a-In<sub>0.59</sub>Sn<sub>0.22</sub>Lu<sub>0.19</sub>O<sub>x</sub> by ML-r2SCAN+rVV10 (remark: a learned potential made the glass) -> mass density ρ<sub>m</sub> 7.30 g/cm3
amorphous tellurium germanium oxide (Ge/(Te+Ge) = 0.45) by ML-r2SCAN+rVV10 (remark: a learned potential made the glass) -> mass density ρ<sub>m</sub> 5.00 g/cm3
a-Zr<sub>0.48</sub>W<sub>0.26</sub>Ta<sub>0.26</sub>O<sub>x</sub> by ML-r2SCAN+rVV10 (remark: a learned potential made the glass) -> mass density ρ<sub>m</sub> 6.19 g/cm3
a-Ge<sub>0.4</sub>Ti<sub>0.37</sub>W<sub>0.23</sub>O<sub>x</sub> by ML-r2SCAN+rVV10 (remark: a learned potential made the glass) -> mass density ρ<sub>m</sub> 4.28 g/cm3
amorphous Si29W26Ca25Hf20 oxide by ML-r2SCAN+rVV10 (remark: a learned potential made the glass) -> mass density ρ<sub>m</sub> 5.01 g/cm3
a-Hf<sub>0.72</sub>Ta<sub>0.18</sub>Si<sub>0.1</sub>O<sub>x</sub> by ML-r2SCAN+rVV10 (remark: a learned potential made the glass) -> mass density ρ<sub>m</sub> 8.46 g/cm3
amorphous Sb22Ge7Ag9Se62 by ML-r2SCAN+rVV10 (remark: a learned potential made the glass) -> mass density ρ<sub>m</sub> 5.26 g/cm3
Zr–Mo–Nb–B metallic glass (53 at.% Zr, 27 at.% Mo, 8 at.% Nb and 12 at.% B) by ML-DFT-r2SCAN (remark: a learned potential made the glass) -> mass density ρ<sub>m</sub> 7.34 g/cm3
amorphous Hf50Co45Ti5 oxide by ML-r2SCAN+rVV10 (remark: a learned potential made the glass) -> mass density ρ<sub>m</sub> 7.91 g/cm3
a-Si-Al-O-N (cation ratio Si:Al = 82:18, N/(N+O) = 0.62) by ML-r2SCAN+rVV10 (remark: a learned potential made the glass) -> mass density ρ<sub>m</sub> 2.90 g/cm3
a-Ge–Si–Se–S (29 at.% Ge, 6 at.% Si, 25 at.% Se and 40 at.% S) by ML-r2SCAN+rVV10 (remark: a learned potential made the glass) -> mass density ρ<sub>m</sub> 3.22 g/cm3
a-Li<sub>0.74</sub>Ga<sub>0.26</sub>O<sub>x</sub> by ML-r2SCAN+rVV10 (remark: a learned potential made the glass) -> mass density ρ<sub>m</sub> 3.36 g/cm3
a-Ge<sub>0.37</sub>Ta<sub>0.28</sub>Hf<sub>0.24</sub>Sr<sub>0.11</sub>O<sub>x</sub> by ML-r2SCAN+rVV10 (remark: a learned potential made the glass) -> mass density ρ<sub>m</sub> 6.38 g/cm3
Mo–W–Ni–Si metallic glass (29 at.% Mo, 20 at.% W, 18 at.% Ni and 33 at.% Si) by ML-DFT-r2SCAN (remark: a learned potential made the glass) -> mass density ρ<sub>m</sub> 10.11 g/cm3
amorphous Zr57Y43 oxynitride with 35% N by ML-r2SCAN+rVV10 (remark: a learned potential made the glass) -> mass density ρ<sub>m</sub> 5.32 g/cm3
amorphous P17Sb10Se73 by ML-r2SCAN+rVV10 (remark: a learned potential made the glass) -> mass density ρ<sub>m</sub> 4.25 g/cm3